Surrogate-model predictions

## orthorhombic AlGaN$_{2}$ (110) [wurtzite (10-10)] covered by tetragonal CaMoO$_{4}$ (101)
ML-estimated r2SCAN+rVV10 results
work of separation per unit area: 1.3 J m⁻²